All results below come from a machine-learned surrogate that estimates what the named method would give; none is a calculation or measurement. Some random noise has been added.

The segregation energy (dopant energy at the best interface site minus that inside the semiconductor) for Cu on Ge(100) with P on a host lattice site at the interface (remark: an idealized interface), according to ML-predicted r²SCAN, is -1.42 eV.
For a single C interstitial sitting between the Pt (fcc) film and the Si(111) surface (remark: an idealized interface), we find the ML-predicted r²SCAN best-site segregation energy to be -3.47 eV.
If ML-predicted r²SCAN is used for an interface between Y (hcp) and Ge(111) containing Sc at an interstitial site (remark: an idealized interface), the resulting bulk-to-interface transfer energy (dopant energy at the best interface site minus that in the semiconductor) is about -4.2 eV.
Estimated interface segregation energy (lowest-energy interface site minus semiconductor bulk site) for Mo$_{3}$Ga on Si(111) with an extra S atom between lattice sites at the interface (remark: an idealized interface) (ML-predicted r²SCAN): about -3.26 eV.
Question: For Be on a host lattice site at the Sr (fcc)/Ge(100) interface (remark: an idealized interface), what is the dopant segregation energy (positive if the dopant prefers the semiconductor interior to every interface site) in ML-predicted r²SCAN? Answer: -0.9 eV.
The ML-predicted r²SCAN data give the best-site segregation energy (interface minus semiconductor interior) for the Be-on-Si substitution at an interface site in the YTe/Si(111) stack (remark: an idealized interface) as about -1.7 eV.
For the dopant segregation energy of the Se_Si substitutional defect located at the SiGe(100)/WSi$_{2}$ (MoSi2 type) boundary (remark: an idealized interface), ML-predicted r²SCAN yields -1.3 eV.
Property: dopant segregation energy (positive if the dopant prefers the semiconductor interior to every interface site); system: one Ge atom in place of a host Si atom at the boundary between Si(100) and a film of a-Al$_{2}$O$_{3}$ (remark: an idealized interface; a learned potential made the glass); ML-predicted r²SCAN value: 0.03 eV.
Result for a single N atom replacing Si at the interface between Er$_{5}$Si$_{3}$ (Mn5Si3 type) and Si(100) (remark: an idealized interface), ML-predicted r²SCAN level, segregation energy per dopant atom: -2.2 eV.
In the case of interstitial Cl at the junction of a-Y$_{0.9}$Hf$_{0.1}$O$_{1.55}$ and SiGe$_{3}$(001) (remark: an idealized interface; a learned potential made the glass), the dopant segregation energy from ML-predicted r²SCAN is -3.43 eV.
ML-predicted r²SCAN | the a-Ga$_{0.7}$La$_{0.3}$O$_{1.5}$/Si(100) interface with the Mg_Si substitutional defect (remark: an idealized interface; a learned potential made the glass) | bulk-to-interface segregation energy | -1.05 eV
Evaluating the segregation energy (minimum dopant energy over interface sites minus its energy within the semiconductor) for an interstitial Hf atom at the V$_{2}$H/Si(100) interface (remark: an idealized interface) with ML-predicted r²SCAN gives -3.29 eV.
The ML-predicted r²SCAN functional places the interfacial segregation energy (energy at the preferred interface site, taking the semiconductor interior as zero) for F at an interstitial site at the interface that Si(100) forms with Ca (remark: an idealized interface) at -4.20 eV.
As for Al on a host lattice site at the interface of Si(100) with an overlayer of Hf$_{3}$Ge$_{2}$ (remark: an idealized interface), the segregation energy (energy change on moving the dopant from inside the semiconductor to its most stable interface site) with ML-predicted r²SCAN comes out at -1.4 eV.
ML-predicted r²SCAN | the Sc_i defect at an interface site in the Mo/Si(100) stack (remark: an idealized interface) | interface segregation energy | -2.45 eV
